| Crystal | Symmetry | System | Theory | Remark | Result |
|---|---|---|---|---|---|
| Y₃Mo₅ | Im-3m | - | ML-DFT-r2SCAN | - | ωp 4.30 eV |
| MnGa₂SeO₈ | Cmmm | - | ML-r²SCAN+U | without LO-TO splitting | highest optical phonon frequency at Γ 813 cm⁻¹ |
| MgAl₃Ge₃ | R-3 | - | ML-DFT-r2SCAN | - | room-temperature resistivity 47 μΩ-cm |
| two-layer V₂FeSe₆ | - | - | ML-r²SCAN+rVV10 | this method failed a lab check | W_sep 0.362 J/m² |
| orthorhombic DyAlO₃ | - | (013) face | ML-DFT-r2SCAN | 4f levels left out | ionization potential 6.61 eV |
| Ag₄BrClF₂ | Pmmn | - | ML-DFT-r2SCAN | - | total (electronic + ionic) dielectric constant 10.2 |
| amorphous La57Hf25Ba18 oxynitride with 13% N | - | - | ML-r²SCAN+rVV10 | a learned potential made the glass | dens. 6.71 g/cm^3 |
| I4/m Ti4O5(101) on I-4 InPS4(100) | - | - | ML-r²SCAN+rVV10 with HSE06 band edges | this method failed a lab check | electron Schottky barrier 1.72 eV |
| Cs₃NiF₇ | P4/mbm | - | ML-r²SCAN+U and HSE06 | - | total (electronic + ionic) dielectric constant 7.0 |
| TiReRhGe | F-43m | - | ML-DFT-HSE06 | - | estimated E_gap 0.30 eV |
| two-layer 1T-Nb₂GaS₂ | - | - | ML-r²SCAN+rVV10 | this method failed a lab check | W_sep 0.418 J/m² |
| Li₃Al₃Si₅ | Fdd2 | Si self-interstitial (Siᵢ) | ML-DFT-HSE06 | further charges may be stable | (+/0) charge transition level above the VBM 0.63 eV |
| Cs₂BaV₂O₇ | P-3c1 | - | ML-DFT-HSE06 | - | estimated E_gap 5.25 eV |
| crystalline W₃AlC₄ gate electrode on a-Al₂O₃ | - | - | ML-DFT-r2SCAN | a learned potential made the glass | rigid work of separation 1.39 J/m² |
| LaYb3Po6 | P21/m | (10-2) surface | ML-r²SCAN+rVV10 | - | WF 4.94 eV |
| Y₅Ag₄In | P4/mmm | (110) face | ML-DFT-r2SCAN | - | γ_surf 1.06 J/m² |
| Cd8Ga7SbP8S8 | P1 | - | ML-r²SCAN+rVV10 | - | electron band mass 0.226 m0 |
| Ba₂CaP₂ | Ibam | Si incorporated on the P sublattice (SiP) | ML-DFT-HSE06 | further charges may be stable | (0/-) charge transition level above the VBM 0.78 eV |
| LaFeGe | P4/nmm | (102) face | an ML model of the study of adsorption in HSE06+D4 (starting from r²SCAN's structures) | - | ΔE_ads of S (HSE06-D4) -2.94 eV |
| ordered Ba₀.₂₅Sr₀.₇₅Al₂Se₄O₁₂ | P1 | - | ML-DFT-HSE06 | - | estimated E_gap 5.47 eV |
| CoAl/Cd₂SeTe(001) contact | - | - | ML-DFT-r2SCAN | - | specific interface energy γi 1.20 J/m² |
| ZrOs/AlN(0001) contact | - | - | ML-DFT-r2SCAN | - | specific interface energy γi 2.41 J/m² |
| Ag2AuCrS4 | Pbam | neutral S vacancy, S-rich | ML-r²SCAN+rVV10 | - | formation energy 1.58 eV |
| Li₇AsN₄ | Pnnm | - | ML-DFT-r2SCAN | without LO-TO splitting | highest optical phonon frequency at Γ 810 cm⁻¹ |